Estimates, from a fitted model

Columns: ML-estimated volume per atom [Å³]; ML-estimated Youngs modulus [GPa]; ML-estimated formation enthalpy [eV atom⁻¹]
Sr2BrAs, 33 50 -1.83
AsC3Se3NF11, 16.4 12 -1.35
Ca2I2O, 29 32 -2.42
PH10SeN3O2, 10.1 23 -0.64
Sr12Hf17(B4O29)2 (#81), 12.8 180 -3.51
V0.1Au0.9Cl3, 26 15 -0.42
NdZn3, 19.5 90 -0.40
Mg0.69Fe0.31O, 9.7 230 -2.60
Li2ZnGe3Te8, 30 30 -0.40
Ba3Sb6Ge2O16, 17.0 68 -2.03
CeAuP, 22 110 -1.10
CuCl1.6Br0.4, 23 20 -0.69
PNiS0.1Se0.9, 15.5 150 -0.39
Cu0.42Ge0.06Bi1.94Se3, 27 43 -0.33
LaH2BrO2, 14.4 63 -2.27
CeNb4SiH4O8F8, 12.5 80 -2.77